In₀.₆₂₅Ga₀.₃₇₅Sb/indium phosphide heterojunction, (001) orientation, at the in-plane lattice constant of InP by ML-HSE06 + SOC (remark: this method failed a lab check) -> VBO (first layer − the second layer) 1.48 eV
In₀.₁₈₇₅Al₀.₈₁₂₅As/gallium antimonide heterojunction, (001) orientation, at the in-plane lattice constant of GaAs₀.₇₅Sb₀.₂₅ by ML-HSE06 + SOC (remark: this method failed a lab check) -> VBO (first layer − the second layer) -1.45 eV
In₀.₇₅Ga₀.₂₅As/In₀.₂₅Al₀.₆₂₅Ga₀.₁₂₅As₀.₃₇₅Sb₀.₆₂₅ heterojunction, (001) orientation, at the in-plane lattice constant of GaAs by ML-HSE06 + SOC (remark: this method failed a lab check) -> VBO (first layer − the second layer) -0.38 eV
In₀.₆₂₅Al₀.₃₇₅As/In₀.₅₆₂₅Al₀.₄₃₇₅As heterojunction, (001) orientation, at the in-plane lattice constant of In₀.₅Ga₀.₅As by ML-HSE06 + SOC (remark: this method failed a lab check) -> VBO (first layer − the second layer) 0.07 eV
Al₀.₃₇₅Ga₀.₆₂₅As/GaAs₀.₈₁₂₅Sb₀.₁₈₇₅ heterojunction, (001) orientation, at the in-plane lattice constant of InP by ML-HSE06 + SOC (remark: this method failed a lab check) -> VBO (first layer − the second layer) -0.32 eV
GaAs₀.₃₁₂₅P₀.₆₈₇₅/Al₀.₅Ga₀.₅As₀.₂₅P₀.₇₅ heterojunction, (001) orientation, at the in-plane lattice constant of GaP by ML-HSE06 + SOC (remark: this method failed a lab check) -> VBO (first layer − the second layer) 0.34 eV
gallium arsenide/Al₀.₆₈₇₅Ga₀.₃₁₂₅As₀.₅₆₂₅P₀.₄₃₇₅ heterojunction, (110) orientation, at the in-plane lattice constant of GaSb by ML-HSE06 + SOC (remark: this method failed a lab check) -> VBO (first layer − the second layer) 0.41 eV
Si₀.₆₈₇₅Ge₀.₂₁₈₇₅Sn₀.₀₉₃₇₅/GaAs₀.₆₂₅P₀.₃₇₅ heterojunction, (001) orientation, at the in-plane lattice constant of GaAs by ML-HSE06 + SOC (remark: this method failed a lab check) -> VBO (first layer − the second layer) 0.26 eV
indium phosphide/In₀.₇₅Ga₀.₂₅As₀.₃₁₂₅P₀.₆₈₇₅ heterojunction, (001) orientation, at the in-plane lattice constant of In₀.₂₅Ga₀.₇₅As by ML-HSE06 + SOC (remark: this method failed a lab check) -> VBO (first layer − the second layer) -0.14 eV
In0.75Ga0.25As0.1875P0.8125/Zn0.5Mg0.5Se on InP(110) by ML-HSE06 + SOC (remark: this method failed a lab check) -> VBO (first layer − the second layer) 1.02 eV
In₀.₂₅Al₀.₇₅As₀.₄₃₇₅P₀.₅₆₂₅/AlAs₀.₁₂₅P₀.₈₇₅ heterojunction, (001) orientation, at the in-plane lattice constant of GaAs by ML-HSE06 + SOC (remark: this method failed a lab check) -> VBO (first layer − the second layer) 0.20 eV
In₀.₇₅Al₀.₂₅As/AlAs₀.₆₈₇₅Sb₀.₃₁₂₅ heterojunction, (001) orientation, at the in-plane lattice constant of InP by ML-HSE06 + SOC (remark: this method failed a lab check) -> VBO (first layer − the second layer) 0.04 eV
aluminum antimonide/InAs₀.₈₁₂₅Sb₀.₁₈₇₅ heterojunction, (001) orientation, at the in-plane lattice constant of InAs₀.₉₃₇₅Sb₀.₀₆₂₅ by ML-HSE06 + SOC (remark: this method failed a lab check) -> VBO (first layer − the second layer) -0.01 eV
In₀.₁₂₅Al₀.₃₁₂₅Ga₀.₅₆₂₅As/gallium arsenide heterojunction, (001) orientation, at the in-plane lattice constant of In₀.₂₅Al₀.₇₅As by ML-HSE06 + SOC (remark: this method failed a lab check) -> VBO (first layer − the second layer) -0.22 eV
In₀.₂₅Al₀.₅₆₂₅Ga₀.₁₈₇₅Sb/InP₀.₅Sb₀.₅ heterojunction, (001) orientation, at the in-plane lattice constant of AlSb by ML-HSE06 + SOC (remark: this method failed a lab check) -> VBO (first layer − the second layer) 0.16 eV
Zn0.75Mg0.25Se/GaAs0.6875Sb0.3125 on In0.25Al0.75As(001) by ML-HSE06 + SOC (remark: this method failed a lab check) -> VBO (first layer − the second layer) -1.47 eV
Si0.15625Ge0.84375/Si0.25Ge0.75 on Si0.5Ge0.5(001) by ML-HSE06 + SOC (remark: this method failed a lab check) -> VBO (first layer − the second layer) 0.10 eV
In0.3125Ga0.6875P/In0.375Al0.3125Ga0.3125As on GaAs(001) by ML-HSE06 + SOC (remark: this method failed a lab check) -> VBO (first layer − the second layer) -0.38 eV
aluminum antimonide/Al₀.₉₃₇₅Ga₀.₀₆₂₅As₀.₀₆₂₅Sb₀.₉₃₇₅ heterojunction, (001) orientation, at the in-plane lattice constant of In₀.₆₂₅Al₀.₃₇₅As by ML-HSE06 + SOC (remark: this method failed a lab check) -> VBO (first layer − the second layer) 0.02 eV
magnesium selenide/In₀.₈₁₂₅Ga₀.₁₈₇₅As₀.₆₈₇₅P₀.₃₁₂₅ heterojunction, (110) orientation, at the in-plane lattice constant of In₀.₄₃₇₅Ga₀.₅₆₂₅As by ML-HSE06 + SOC (remark: this method failed a lab check) -> VBO (first layer − the second layer) -1.83 eV
AlAs₀.₈₁₂₅Sb₀.₁₈₇₅/gallium arsenide heterojunction, (001) orientation, at the in-plane lattice constant of Al₀.₂₅Ga₀.₇₅P by ML-HSE06 + SOC (remark: this method failed a lab check) -> VBO (first layer − the second layer) -0.18 eV
ZnS₀.₂₅Se₀.₇₅/GaAs₀.₈₁₂₅Sb₀.₁₈₇₅ heterojunction, (001) orientation, at the in-plane lattice constant of GaAs by ML-HSE06 + SOC (remark: this method failed a lab check) -> VBO (first layer − the second layer) -1.30 eV
In₀.₅₆₂₅Al₀.₁₈₇₅Ga₀.₂₅As/In₀.₂₅Al₀.₇₅As heterojunction, (001) orientation, at the in-plane lattice constant of In₀.₃₇₅Al₀.₆₂₅As by ML-HSE06 + SOC (remark: this method failed a lab check) -> VBO (first layer − the second layer) 0.32 eV
In0.1875Al0.125Ga0.6875As/ZnTe on GaAs(001) by ML-HSE06 + SOC (remark: this method failed a lab check) -> VBO (first layer − the second layer) -0.34 eV
In0.625Al0.375As0.5P0.5/In0.125Al0.625Ga0.25As0.4375Sb0.5625 on GaAs(001) by ML-HSE06 + SOC (remark: this method failed a lab check) -> VBO (first layer − the second layer) -0.79 eV
AlAs/In0.75Ga0.25As on InAs(110) by ML-HSE06 + SOC (remark: this method failed a lab check) -> VBO (first layer − the second layer) -0.28 eV
Si₀.₆₂₅Ge₀.₃₇₅/Si₀.₀₆₂₅Ge₀.₉₃₇₅ heterojunction, (001) orientation, at the in-plane lattice constant of Si₀.₅Ge₀.₅ by ML-HSE06 + SOC (remark: this method failed a lab check) -> VBO (first layer − the second layer) -0.54 eV
Si₀.₀₉₃₇₅Ge₀.₉₀₆₂₅/Si₀.₃₄₃₇₅Ge₀.₆₅₆₂₅ heterojunction, (001) orientation, at the in-plane lattice constant of Si₀.₇₅Ge₀.₂₅ by ML-HSE06 + SOC (remark: this method failed a lab check) -> VBO (first layer − the second layer) 0.26 eV
Al₀.₃₇₅Ga₀.₆₂₅As/aluminum phosphide heterojunction, (001) orientation, at the in-plane lattice constant of InP by ML-HSE06 + SOC (remark: this method failed a lab check) -> VBO (first layer − the second layer) 0.60 eV
Zn₀.₃₇₅Cd₀.₆₂₅Se/In₀.₆₈₇₅Al₀.₀₆₂₅Ga₀.₂₅As₀.₇₅Sb₀.₂₅ heterojunction, (110) orientation, at the in-plane lattice constant of InAs by ML-HSE06 + SOC (remark: this method failed a lab check) -> VBO (first layer − the second layer) -1.02 eV
gallium phosphide/GaAs₀.₆₂₅P₀.₃₇₅ heterojunction, (001) orientation, at the in-plane lattice constant of GaAs by ML-HSE06 + SOC (remark: this method failed a lab check) -> VBO (first layer − the second layer) -0.17 eV
Si₀.₉₆₈₇₅Ge₀.₀₃₁₂₅/silicon heterojunction, (110) orientation, at the in-plane lattice constant of GaAs by ML-HSE06 + SOC (remark: this method failed a lab check) -> VBO (first layer − the second layer) 0.03 eV